Surrogate-model predictions

At the ML-r²SCAN+rVV10 level, the ScN(001) (rock salt type)–Na(110) interface (remark: this method failed its lab check) shows a W_sep of 0.5 J m⁻².
According to ML-r²SCAN+rVV10, a film of Na2Te(111) on MgS(100) has a W_sep of 0.3 J m⁻².